Within ML-r²SCAN, the (0001) surface of ScCo5 (P6/mmm) is found to have a surface energy σ of 2.29 J m⁻². Within ML-r2SCAN+rVV10, ordered CaTe<sub>0.75</sub>S<sub>0.25</sub> (P4/mmm) is found to have a bulk modulus K of 45.2 GPa. BaTiO3/Ba0.5Pb0.5TiO3 on Ba0.5Ca0.5HfO3(001) was studied in an ML model of a dielectric-dependent hybrid + SOC (remark: this method failed a lab check), where its VBO (BaTiO<sub>3</sub> relative to Ba<sub>0.5</sub>Pb<sub>0.5</sub>TiO<sub>3</sub>) equals -0.37 eV. Within ML-r²SCAN, platinum diarsenide (Pbca) is found to have a static k value of 26.8.